{"compound": "H7 Na3 Ru1", "space_group": "P4_2/mnm", "method": "ML-r2SCAN meta-GGA", "hole mass [m_e]": 24.0}
{"compound": "As2 K1 O8 V1", "space_group": "C2/m", "method": "ML-r2SCAN meta-GGA", "hole mass [m_e]": 3.7}
{"compound": "C1 Cu1 F3 O3 S1", "space_group": "R-3", "method": "ML-r2SCAN+rVV10", "hole mass [m_e]": 7.2}
{"compound": "Ba1 Ge1 O3 Sr1", "space_group": "C2/m", "method": "ML-r2SCAN meta-GGA", "hole mass [m_e]": 1.05}
{"compound": "Cl5 Co1 Cs3", "space_group": "Pnma", "method": "ML-r2SCAN+U+rVV10", "hole mass [m_e]": 15.2}
{"compound": "C14H14F3NO2", "space_group": "P-1", "method": "ML-r2SCAN+rVV10", "hole mass [m_e]": 12.1}
{"compound": "Gd1 O3 Rh1", "space_group": "Pnma", "method": "ML-r2SCAN meta-GGA", "hole mass [m_e]": 2.37}
{"compound": "Ba3 Hf2 O9 Zr1", "space_group": "P-3m1", "method": "ML-r2SCAN meta-GGA", "hole mass [m_e]": 2.07}
{"compound": "Ca3YBi3PbO14", "space_group": "C222", "method": "ML-r2SCAN meta-GGA", "hole mass [m_e]": 3.6}
{"compound": "Mg31 Ni1 O32", "space_group": "Pm-3m", "method": "ML-r2SCAN+U", "hole mass [m_e]": 7.7}
{"compound": "RbTlSiTe2S", "space_group": "C2/m", "method": "ML-r2SCAN+rVV10", "hole mass [m_e]": 0.91}
{"compound": "Ho1 K1 S4 Si1", "space_group": "P1", "method": "ML-r2SCAN+rVV10", "hole mass [m_e]": 1.44}
{"compound": "K1 O4 Pd2 Rb1", "space_group": "P2_1", "method": "ML-r2SCAN meta-GGA", "hole mass [m_e]": 6.0}
{"compound": "Hf6 O19 Re1 Sb1 Sn1", "space_group": "P-1", "method": "ML-r2SCAN meta-GGA", "hole mass [m_e]": 5.5}
{"compound": "Er1 F7 Pt1", "space_group": "P2_1/c", "method": "ML-r2SCAN meta-GGA", "hole mass [m_e]": 9.7}
{"compound": "C2H6O6S2Zn", "space_group": "Cc", "method": "ML-r2SCAN+rVV10", "hole mass [m_e]": 7.3}
{"compound": "Bi2 Br5 O3 Pa2 Se2", "space_group": "P-1", "method": "ML-r2SCAN+rVV10", "hole mass [m_e]": 18.4}
{"compound": "Tl6SrCl8", "space_group": "Fm-3m", "method": "ML-r2SCAN+rVV10", "hole mass [m_e]": 0.73}
{"compound": "Cd1 Mg3 O6 Pd1", "space_group": "Pc", "method": "ML-r2SCAN meta-GGA", "hole mass [m_e]": 2.78}
{"compound": "Ge1 S8 Si3", "space_group": "P2_1", "method": "ML-r2SCAN+rVV10", "hole mass [m_e]": 2.47}
{"compound": "MgZnH9C14S4N", "space_group": "P-1", "method": "ML-r2SCAN+rVV10", "hole mass [m_e]": 5.5}
{"compound": "Cs1 F6 In1 Rb1", "space_group": "P-31c", "method": "ML-r2SCAN meta-GGA", "hole mass [m_e]": 27.9}
{"compound": "Ge5 O12 Si1", "space_group": "P-1", "method": "an ML model of a calculation of effective masses (r2SCAN on HSE06's structure, without spin-orbit coupling)", "mean hole mass [mₑ]": 1.81}
{"compound": "Cs1 Nb1 O3", "space_group": "C2/c", "method": "ML-r2SCAN meta-GGA", "hole mass [m_e]": 10.3}
{"compound": "Ag1 O4 Sr2 Y1", "space_group": "Pc", "method": "ML-r2SCAN meta-GGA", "hole mass [m_e]": 2.98}
{"compound": "Cl8 Fr3 Pb2 Tl1", "space_group": "P2_1/m", "method": "ML-r2SCAN+U+rVV10", "hole mass [m_e]": 0.92}
{"compound": "F10 K1 Lu3", "space_group": "P6_3mc", "method": "ML-r2SCAN meta-GGA", "hole mass [m_e]": 16.2}
{"compound": "Br21 Cd4 I3 Ru4", "space_group": "P3", "method": "ML-r2SCAN+rVV10", "hole mass [m_e]": 8.4}
{"compound": "K1 Np3 O9", "space_group": "Pm", "method": "ML-r2SCAN meta-GGA", "hole mass [m_e]": 11.9}
{"compound": "O6 Ru1 Tc1 Ti1", "space_group": "P4_2nm", "method": "ML-r2SCAN+U", "hole mass [m_e]": 3.02}
{"compound": "B8 Cs3 In3 O17", "space_group": "R-3", "method": "ML-r2SCAN meta-GGA", "hole mass [m_e]": 8.9}
{"compound": "Cu1 Na1 S3 Sn1", "space_group": "P2_1/m", "method": "ML-r2SCAN meta-GGA", "hole mass [m_e]": 1.25}